Estimates from a network trained on simulations for real and hypothetical materials

ML-r2SCAN + spin-orbit coupling predicts that tetragonal Ga<sub>2</sub>PoS<sub>4</sub> [I4/m, #87] has a r2SCAN gap with the coupling of 1.93 eV.